Properties predicted by machine learning (not calculations):

When AsTeSe2 (#1) is calculated with ML-G0W0 with spin-orbit coupling, the predicted VBM–CBM gap is 1.64 eV. We ran an ML model of an optimally tuned hybrid with spin-orbit coupling on LiYSnWO6 (#4) and found that its predicted VBM–CBM gap is 3.34 eV. When LaCrSnO6 (#102) is calculated with ML-HSE06, the predicted VBM–CBM gap is 1.67 eV. We ran ML-HSE06 on CuAlO3 (#4) and found that its predicted VBM–CBM gap is 1.85 eV. When Al4Te3O3 (P-3m1) is calculated with ML-HSE06, the predicted VBM–CBM gap is 1.29 eV. When Na2FeI4 (#38) is calculated with ML-HSE06, the predicted VBM–CBM gap is 3.04 eV. When TlFe3Pb3Se8O2 (#2) is calculated with ML-HSE06, the predicted VBM–CBM gap is 0.40 eV. When MgTiRuP2 (#119) is calculated with ML-HSE06, the predicted VBM–CBM gap is 0.00 eV. We ran ML-HSE06 on OFe4Ir (#216) and found that its predicted VBM–CBM gap is 0.00 eV. When RbNaPuBr6 (#163) is calculated with ML-HSE06, the predicted VBM–CBM gap is 2.24 eV. When La3RhO3 (C2/m) is calculated with ML-HSE06, the predicted VBM–CBM gap is 0.19 eV. We ran ML-HSE06 on C6H4O2N2 (#2) and found that its predicted VBM–CBM gap is 3.27 eV. We ran ML-HSE06 on Mg3Mn4SiP20 (#2) and found that its predicted VBM–CBM gap is 1.32 eV. We ran ML-HSE06 on ScIn2S4 (C2/m) and found that its predicted VBM–CBM gap is 2.02 eV. When Tl2LaNpSe4 (#10) is calculated with ML-HSE06, the predicted VBM–CBM gap is 1.81 eV. When Ba2Sb2S5 (#12) is calculated with ML-HSE06, the predicted VBM–CBM gap is 1.51 eV. We ran ML-HSE06 on ZnMn4Se8 (F-43m) and found that its predicted VBM–CBM gap is 0.00 eV. When Li3SiSe4 (#2) is calculated with ML-HSE06, the predicted VBM–CBM gap is 2.57 eV. We ran ML-HSE06 on CaCo2MnO6 (#8) and found that its predicted VBM–CBM gap is 3.41 eV. We ran an ML model of an optimally tuned hybrid with spin-orbit coupling on In2SiS5 (#12) and found that its predicted VBM–CBM gap is 2.78 eV. We ran ML-HSE06+D3 on NaPbI3 (#36) and found that its predicted VBM–CBM gap is 3.17 eV. We ran ML-HSE06 on NaHg2Si2Ir3Te10 (#12) and found that its predicted VBM–CBM gap is 1.07 eV. We ran ML-HSE06 on Y2Zr6In4Bi3SbPt8 (#2) and found that its predicted VBM–CBM gap is 0.72 eV. When C7H10CuAs2O6 (#2) is calculated with ML-HSE06, the predicted VBM–CBM gap is 3.85 eV.